Properties predicted by machine learning (not calculations)

Task: estimate the ML-r2SCAN+rVV10 result for CrN(100) [Fm-3m] covered by Cs(110) [Im-3m] (remark: this method failed a lab check).
Answer: ideal work of separation (W_sep) 0.60 J/m²

Q: What does ML-r2SCAN+rVV10 give for La2CsBi in Cmcm, no. 63?
A: The predicted band-gap energy is 0.00 eV.

Q: What does ML-DFT (r2SCAN) give for TaTi3 in R-3m, no. 166?
A: The E_form is 0.07 eV per atom.

Q: What does an ML model of a learned potential give for amorphous Ge48Ga16Se36?
A: The dens. is 4.78 g/cm³.

Q: What does ML-DFT (r2SCAN) give for Y3CuO in Cmcm, no. 63?
A: The bulk resistivity at room temperature is 118 μΩ cm.

Task: estimate the ML-r2SCAN+rVV10 with HSE06 band edges result for Ge on Se's site in InSe in P63/mmc (in the growth that favours it most) (remark: further charges may be stable).
Answer: defect formation energy E^f for a mid-gap Fermi level 1.74 eV

Q: What does ML-r2SCAN with HSE06 band edges give for magnesium at the yttrium position in Y2W3O12 in Pbcn, no. 60 (remark: further charges may be stable)?
A: The E(0/-1) - E_VBM is 1.61 eV.

Q: What does ML-r2SCAN+rVV10 with HSE06 band edges give for a La2Si2O7(011) [P21/c]/Ga2AsP(100) [P-4m2] [zincblende (110)] stack?
A: The VBO (La2Si2O7 − Ga2AsP) is -2.63 eV.

Task: estimate the ML-r2SCAN+rVV10 result for Ca6Si2CS12 in P-1, no. 2.
Answer: shear modulus 22.3 GPa

Task: estimate the ML-DFT (r2SCAN) result for the C11Al4(100) surface in P42/mnm, no. 136.
Answer: E_vac − EF 4.60 eV

Q: What does ML-r2SCAN+rVV10 give for bilayer Ti2PTe2 (remark: this method failed a lab check)?
A: The work of adhesion (Wad) is 0.371 J/m².

Q: What does ML-DFT-PBEsol give for the (221) surface of SnIn in Pm-3m?
A: The E_vac − EF is 4.10 eV.

Task: estimate the ML-DFT (r2SCAN) result for Sr6Sb2O11 in P1 (remark: without LO-TO splitting).
Answer: highest phonon wavenumber at q = 0 (without LO–TO splitting) 696 cm⁻¹

Task: estimate the ML-r2SCAN with HSE06 band edges result for zirconium at the yttrium position in CaFe2O4-type SrY2O4 (under the most favorable growth conditions for the defect) (remark: further charges may be stable).
Answer: defect formation energy E^f for a mid-gap Fermi level -1.32 eV

Task: estimate the ML model of a dielectric-dependent hybrid + SOC result for β-Al0.75Ga1.25O3/β-Al0.5In0.25Ga1.25O3 on β-Al0.75In0.5Ga0.75O3(−201) (remark: this method failed a lab check).
Answer: CBO (β-Al0.5In0.25Ga1.25O3 − β-Al0.75Ga1.25O3) -0.23 eV

Q: What does ML-r2SCAN+rVV10 with HSE06 band edges give for a PbTi3O7(100) [P21/m]/AgLaOS(001) [P4/nmm] stack?
A: The VBO (PbTi3O7 − AgLaOS) is -1.41 eV.